## AgGe2Te3 in P-1
ML-r²SCAN+rVV10 and r²SCAN results
m_pol (holes): 0.50 m_e

## KNaGdTaO5 in P4/nmm
ML-DFT-r2SCAN results
m_pol (holes): 5.9 m_e

## Zn2SiO4 in P4122
ML-DFT-r2SCAN results
m_pol (holes): 7.2 m_e

## Tl2ZnSiS4 in Pmn21
ML-DFT-r2SCAN results
m_pol (holes): 1.26 m_e